crystal & symmetry & method & remark & result \\
\hline
non-crystalline Te$_{0.55}$Pb$_{0.22}$Sb$_{0.2}$Si$_{0.03}$ & - & ML-r²SCAN with HSE06's shift & a learned potential made the glass; this method failed a lab check & estimated band gap energy by the Tauc method 0.8 eV \\
ScTa$_2$BN$_2$ & #166 & ML-r²SCAN & - & shear modulus of elasticity 186 GPa \\